Compound  Functional  Remark  Result
a-HfSiO4–Fe3W interface  ML-DFT (r2SCAN)  a learned potential made the glass; this method failed a lab check  effective work function 4.38 eV
F-43m AlAs(110) on Fm-3m BaF2(111)  ML-r2SCAN+rVV10  this method failed a lab check  work of separation 1.02 J/m²